Machine-learning estimates, not calculations

{"formula": "ScSb (100) on a MnTe (0001) substrate", "xc": "ML-r2SCAN+rVV10", "remark": "this method failed a lab check: work of separation", "work of separation [J/m²]": 0.53}